tetragonal KAgO(101)/cubic barium stannate (100) | ML-r²SCAN+rVV10 | interface dipole -2.82 eV
cubic dititanium carbide (110)/cubic scandium oxide (100) | ML-r²SCAN+rVV10 | interface dipole 1.22 eV
P-6m2 WN(0001) on P63/mmc WSe2(0001) | ML-r²SCAN+rVV10 | interface dipole 0.98 eV
cubic platinum(110)/cubic sodium sulfide (111) | ML-r²SCAN+rVV10 | interface dipole 3.32 eV